* AlAs0.75P0.25/AlAs0.8125P0.1875 heterojunction, pseudomorphic on GaAs(001): ML-HSE06 with spin–orbit coupling (remark: this method failed a lab check) conduction band step from AlAs0.75P0.25 to AlAs0.8125P0.1875 0.0 eV
* In0.9375Al0.0625As0.1875P0.8125/Al0.0625Ga0.9375Sb on GaSb(001): ML-HSE06 with spin–orbit coupling (remark: this method failed a lab check) conduction band step from In0.9375Al0.0625As0.1875P0.8125 to Al0.0625Ga0.9375Sb 0.5 eV
* In0.375Ga0.625As/InAs heterojunction, pseudomorphic on Ge(110): ML-HSE06 with spin–orbit coupling (remark: this method failed a lab check) conduction band step from In0.375Ga0.625As to InAs -0.3 eV
* In0.1875Al0.625Ga0.1875P/Hg0.0625Zn0.1875Cd0.75S on Ge(110): ML-HSE06 with spin–orbit coupling (remark: this method failed a lab check) conduction band step from In0.1875Al0.625Ga0.1875P to Hg0.0625Zn0.1875Cd0.75S -0.7 eV